Co2MnGe(110) [Fm-3m]/BaCu2O2(112) [I4_1/amd] Schottky contact by ML-r2SCAN+rVV10 with HSE06 band edges (remark: this method failed a lab check) → Φ_Bp 1.50 eV
ZrMo2(110) [Fd-3m]/CaZrO3(100) [Pnma] Schottky contact by ML-r2SCAN+rVV10 with HSE06 band edges (remark: this method failed a lab check) → Φ_Bp 4.51 eV
Ag(110) [Fm-3m]/BN(110) [F-43m] Schottky contact by ML-r2SCAN+rVV10 with HSE06 band edges (remark: this method failed a lab check) → Φ_Bp 3.80 eV
Co(0001) [P6_3/mmc]/C(110) [Fd-3m] Schottky contact, fit 2 by ML-r2SCAN+rVV10 with HSE06 band edges (remark: this method failed a lab check) → Φ_Bp 1.03 eV
Pm-3m ScPt3(100) on P-3m1 PtS2(0001) by ML-r2SCAN+rVV10 with HSE06 band edges (remark: this method failed a lab check) → Φ_Bp 0.59 eV
Ru5Si3(010) [Pbam]/MoO3(100) [Pnma] Schottky contact by ML-r2SCAN+rVV10 with HSE06 band edges (remark: this method failed a lab check) → Φ_Bp 3.02 eV
Sr3SnO(100) [Pm-3m]/SiC2N4(100) [Pn-3m] Schottky contact by ML-r2SCAN+rVV10 with HSE06 band edges (remark: this method failed a lab check) → Φ_Bp 3.49 eV
Pm-3m YAg(110) on Pnma SnSe(100) by ML-r2SCAN+rVV10 with HSE06 band edges (remark: this method failed a lab check) → Φ_Bp 0.91 eV
ErMg(100) [Pm-3m]/GeTe(111) [Fm-3m] Schottky contact by ML-r2SCAN+rVV10 with HSE06 band edges (remark: this method failed a lab check; 4f levels left out) → Φ_Bp 0.14 eV
NbIr3(110) [Pm-3m]/MgSe2(110) [Pa-3] Schottky contact, fit 2 by ML-r2SCAN+rVV10 with HSE06 band edges (remark: this method failed a lab check) → Φ_Bp 1.19 eV
Fm-3m ScSb(100) on Pbca HfO2(001) by ML-r2SCAN+rVV10 with HSE06 band edges (remark: this method failed a lab check) → Φ_Bp 4.67 eV
P63/mmc Ti2AlC(0001) on P-421m BaS3(100) by ML-r2SCAN+rVV10 with HSE06 band edges (remark: this method failed a lab check) → Φ_Bp 1.28 eV
TbAs(100) [Fm-3m]/Al2O3(0001) [R-3c] Schottky contact by ML-r2SCAN+rVV10 with HSE06 band edges (remark: this method failed a lab check; 4f levels left out) → Φ_Bp 4.18 eV
Pm-3m TiRu(100) on P42/mnm GeO2(100) by ML-r2SCAN+rVV10 with HSE06 band edges (remark: this method failed a lab check) → Φ_Bp 3.79 eV
YGa2(10-11) [P6/mmm]/HfSiO4(100) [I4_1/amd] Schottky contact by ML-r2SCAN+rVV10 with HSE06 band edges (remark: this method failed a lab check) → Φ_Bp 5.23 eV
NiSb(10-11) [P6_3/mmc]/AgScSe2(0001) [P-3m1] Schottky contact, fit 3 by ML-r2SCAN+rVV10 with HSE06 band edges (remark: this method failed a lab check) → Φ_Bp 0.58 eV